Ni₅N₆ (001) surface (#12) by ML-RPBE => RPBE Ead(CO) -0.62 eV
Im-3m W(110) on I4/mmm Sr2ZnN2(001) by ML-r2SCAN+rVV10 with HSE06 band edges (remark: this method failed a lab check) => Schottky barrier Φn 1.21 eV